# Surrogate-model predictions for real and hypothetical materials (not calculations)

Ra6ZrTc2F24 in C2/c
functional: ML-HSE06
electronic permittivity: 2.42

Cs4MgBeCd2Sb4 in Cc, at T = 300 K
functional: ML-r2SCAN
isotopically pure lattice thermal conductivity: 0.55 W/(m K)

amorphous Al54Mg25Si21 oxide
functional: ML-r2SCAN
remark: a learned potential made the glass
formation energy: -3.03 eV/atom

LiPaSeS2 in P21/m
functional: ML-r2SCAN
static dielectric constant: 21.1

amorphous Si57Sc29Al14 oxynitride with 37% N
functional: ML-r2SCAN
remark: a learned potential made the glass
estimated gap with tail states: 3.11 eV

intermetallic Sc9Nb4Re23 in P31m, (11-20) facet
functional: ML-r2SCAN
surface energy: 2.88 J/m²

Ag3TaS4 in Pmn21
functional: ML-HSE06
estimated band gap: 2.34 eV

MnFeTc2O8 (manganese iron technetium oxide) in P-1
functional: ML-HSE06
estimated band gap: 0.76 eV

LaZn(100) (Pm-3m)/MgAl2Se4(0001) (R-3m) interface, fit 2
functional: ML-r²SCAN+rVV10
remark: this method failed a lab check
work of separation: 0.79 J/m²

intermetallic SrIrIn6 in P4/mmm
functional: ML-r2SCAN
formation energy: -0.37 eV per atom

NaSbO3/PbSnO3 heterostructure on SrHfO3(001)
functional: an ML model of a dielectric-dependent hybrid + SOC
remark: this method failed a lab check
electron barrier from the first layer into the second: 1.45 eV

Fm-3m TiN(100) on P42/nmc ZrO2(001)
functional: ML-r²SCAN+rVV10 with HSE06 band edges
remark: this method failed a lab check
electron barrier: 0.86 eV